formula & space group & case & theory & remark & result \\
\hline
Ge2B & Fddd & (111) surface & ML-DFT-r2SCAN & - & surface energy γ 1.08 J/m² \\
Pd$_{2}$CuO$_{3}$ & Cmme, orthorhombic & - & ML-DFT-HSE06 & - & predicted E$_{gap}$ 1.82 eV \\
FeAl$_{2}$La$_{4}$Si$_{4}$ & P$\bar{4}$2m, tetragonal & (110)-oriented surface & ML-DFT-r2SCAN & - & WF 3.22 eV \\
PbCsI$_{3}$ & Cmcm, orthorhombic & (130)-oriented surface & ML-DFT-r2SCAN & - & ionisation energy 5.76 eV \\
Be$_{2}$SrAs$_{2}$ & Pnma, orthorhombic & - & ML-DFT-HSE06 & - & predicted E$_{gap}$ 1.12 eV \\
β-Al$_{0.25}$In$_{0.25}$Ga$_{1.5}$O$_{3}$/β-In$_{0.25}$Ga$_{1.75}$O$_{3}$ interface, coherently strained to ($\bar{2}$01)-oriented β-Al$_{1.25}$In$_{0.5}$Ga$_{0.25}$O$_{3}$ & - & - & an ML model of a dielectric-dependent hybrid + spin-orbit coupling & this method failed a lab check & CBO (β-In$_{0.25}$Ga$_{1.75}$O$_{3}$ relative to β-Al$_{0.25}$In$_{0.25}$Ga$_{1.5}$O$_{3}$) -0.14 eV \\
amorphous Ta53Al27Hf20 oxide & - & - & ML-r2SCAN+rVV10 & a learned potential made the glass & Young's modulus of elasticity 110 GPa \\
wurtzite-kesterite ZnAg$_{2}$SiS$_{4}$ & - & Sr-for-Ag substitution (Sr$_{\mathrm{Ag}}$) & ML-DFT-HSE06 & further charges may be stable & E(1+/0) - E$_{VBM}$ 2.93 eV \\
glassy Se-As-Te (22 at.% As and 17 at.% Te, balance Se) & - & - & ML-r2SCAN+D3 & a learned potential made the glass & predicted bandgap without tail states 1.36 eV \\
SrAl2O4 & P21 & Ti on Sr's site, in the growth that favours it most & ML-r2SCAN with HSE06 band edges & further charges may be stable & defect formation energy at mid-gap 1.11 eV \\
Zr-terminated aluminium diboride-type ZrB$_{2}$ (0001)/K (110) interface & - & - & ML-r2SCAN+rVV10 & this method failed a lab check & work of separation (WoS) 1.01 J/m² \\
Si10NiSn4Ir & R3 & - & ML-DFT-r2SCAN & - & predicted E$_{gap}$ 0.00 eV \\
VCuTl$_{2}$O$_{4}$ & P2$_{1}$/c, monoclinic & - & ML-DFT-r2SCAN & - & effective mass of a hole (m*$_{h}$) 3.6 m_0 \\
Pt$_{5}$Ir$_{10}$Al$_{3}$Zr$_{2}$ & Fm$\bar{3}$m, cubic & - & ML-DFT-PBEsol & - & intrinsic resistivity at 300 K 25.5 μΩ-cm \\
LaTe (100) (Fm$\bar{3}$m) deposited on Sb$_{2}$S$_{3}$ (100) (Pnma) & - & - & ML-r2SCAN+rVV10 with HSE06 band edges & this method failed a lab check & electron Schottky barrier 0.19 eV \\
glassy H-B-Ti-C (25 at.% B, 16 at.% Ti and 11 at.% C, balance H, density 1.959 g/cm³) & - & - & ML-r2SCAN+rVV10 & a learned potential made the glass & ΔE$_{f}$ -0.19 eV/atom \\
glassy zirconium phosphorus magnesium potassium oxide (P/(Zr+P+Mg+K) = 0.25, Mg/(Zr+P+Mg+K) = 0.15, K/(Zr+P+Mg+K) = 0.11) & - & - & ML-r2SCAN with HSE06's shift & a learned potential made the glass; this method failed a lab check & predicted optical gap E$_{opt}$ from Tauc extrapolation 5.49 eV \\
amorphous SiO$_{2}$/HfO$_{2}$ interface modified by an oxide layer of 75 at.% Yb and 25 at.% Ga on a cation basis & - & - & ML-DFT-r2SCAN & a learned potential made the glass; this method failed a lab check; the HfO2 is largely crystalline & V$_{t}$ shift -0.182 V \\
glassy silicon lanthanum oxide (La/(Si+La) = 0.41) & - & - & ML-r2SCAN+rVV10 & a learned potential made the glass & ρ 4.26 g cm⁻³ \\
Al$_{2}$SrTe$_{4}$ & Cccm, orthorhombic & at T = 300 K & ML-r2SCAN+rVV10 & - & κ$_{lat}$ without phonon-isotope scattering 1.85 W/mK \\
Pnma Sr3GeO(010) on P3221 SiO2(10-10) & - & - & ML-r2SCAN+rVV10 with HSE06 band edges & - & VBO (Sr$_{3}$GeO relative to SiO$_{2}$) 5.63 eV \\
glassy As-Se-W (39 at.% Se and 13 at.% W, balance As) & - & - & ML-r2SCAN+rVV10 & a learned potential made the glass & Young's modulus of elasticity 25.6 GPa \\
rock salt-type NaF (001)/Au (111) interface & - & - & ML-r2SCAN+rVV10 with HSE06 band edges & - & electron Schottky barrier 5.02 eV \\
InAs$_{0.375}$P$_{0.625}$/In$_{0.8125}$Al$_{0.1875}$As interface, coherently strained to (001)-oriented AlSb & - & - & ML-HSE06 + spin-orbit coupling & this method failed a lab check & CBO (In$_{0.8125}$Al$_{0.1875}$As relative to InAs$_{0.375}$P$_{0.625}$) -0.04 eV \\
glassy lithium silicon oxide (Si/(Li+Si) = 0.38) & - & - & ML-DFT-r2SCAN & a learned potential made the glass & ε(0) 6.68 \\
SrAgMg$_{2}$Ba & I4mm, tetragonal & - & ML-DFT-r2SCAN & - & predicted E$_{gap}$ 0.00 eV \\
HgPb2 & I4/mcm & (111) surface & ML-DFT-r2SCAN & - & surface energy γ 0.33 J/m² \\
CuAg2Pt8 & R-3m & - & ML-DFT-r2SCAN & - & formation energy -0.06 eV/atom \\
amorphous Ca84P16 oxide & - & - & ML-r2SCAN with HSE06's shift & a learned potential made the glass; this method failed a lab check & predicted optical gap E$_{opt}$ from Tauc extrapolation 4.95 eV \\
Ti$_{2}$Cu$_{3}$ contact on GaN (0001) & - & - & ML-r2SCAN with HSE06 band edges & this method failed a lab check & electron Schottky barrier 0.61 eV \\
Ta2O(SeO4)2 & P41212 & - & ML-DFT-r2SCAN & - & static dielectric constant ε$_{0}$ 23.1 \\
RhBi$_{8}$As$_{7}$S$_{24}$ & P1, triclinic & - & ML-DFT-r2SCAN & - & static dielectric constant ε$_{0}$ 40.8 \\